The following values are all machine-learning estimates of the named functional's results, rather than calculations or measurements. Some random noise has been added.

The entry for the H interstitial at the interface between a-Hf₂La₂O₇ and Si (001) (remark: an idealized interface; a learned potential made the glass) records the surrogate DFT (r2SCAN) segregation energy per atom (most stable interface position minus a position inside the semiconductor) as about -1.6 eV.
Surrogate DFT (r2SCAN) puts the interfacial dopant segregation energy for the LaZn/Si (001) interface with an extra Mn atom between lattice sites (remark: an idealized interface) at -1.4 eV.
The predicted segregation energy per dopant atom for the Mg/Si (110) interface with the Mo_i defect (remark: an idealized interface), using surrogate DFT (r2SCAN), is about -1.8 eV.
Entry for Te substituting for Si sitting between the Cr₃Si film and the Si (110) surface (remark: an idealized interface): surrogate DFT (r2SCAN) dopant segregation energy (best interface site relative to the semiconductor interior, negative if the interface is preferred) = about -1.9 eV.
Turning to an interface between Pt and Ge (111) containing In at a site normally held by Ge (remark: an idealized interface), the surrogate DFT (r2SCAN) interfacial segregation energy (energy at the preferred interface site, taking the semiconductor interior as zero) amounts to -0.94 eV.
As for a single S interstitial at the plane of contact between ScIr and Si (111) (remark: an idealized interface), the dopant segregation energy (positive if the dopant prefers the semiconductor interior to every interface site) with surrogate DFT (r2SCAN) comes out at -3.18 eV.
